Estimates, from a fitted model

Columns: ML-estimated Debye θ [K]; ML-estimated thermal conductivity [W/(cm K)]; ML-estimated volume per atom [Å³]
Li2O5W2, 434 0.057 10.17
Pd0.32Rh0.68, 422 1.06 14.08
Eu3Ge2Ru4 (space group P21/c), 232 0.054 20.0
SnCo3N0.95As0.05, 306 0.070 11.52
Bi5Co6Sm3, 226 0.061 20.3
Nb0.8Zr0.2, 237 0.197 19.01
ZrAs1.4Te0.25Se0.25, 344 0.0375 20.2
Ba2NiO6Ru, 345 0.0181 13.33
NbTiVWZr, 279 0.178 17.57
Nd2O9Zr3, 516 0.0232 13.53
Be13Co, 1049 0.61 8.14
MoPdRuSi, 325 0.134 13.77
Co2InLa2, 212 0.0267 23.2
ZnVCuTe3, 201 0.0237 24.4
Fe4.9Ru0.1Si3, 500 0.0363 11.61
PtTaTi, 291 0.114 16.35
Sb13Y, 201 0.074 29.9
Mo3As, 398 0.137 15.26
GaPd2Sr, 214 0.394 21.3
Cu4MoYb, 272 0.216 14.82
Nb0.97Sc0.03, 273 0.366 18.18
Hf4Mn2O, 270 0.0395 16.45
EuSn (space group Cmcm), 196 0.066 31.7
C2Rh2Sr, 343 0.209 15.11
AlCoRuSi, 572 0.280 12.03
Al2Ir (space group Fddd), 404 0.456 14.79
BPdTa, 416 0.231 12.30
PbC2N2O2 (space group C2/c), 230 0.0163 13.64
AlBiHO9P2Rb (space group P21/c), 375 0.0133 13.02
Ti0.23Nb0.77SbFe, 379 0.089 17.17
EuIn, 172 0.136 31.2
BaCo2S3, 280 0.0163 20.6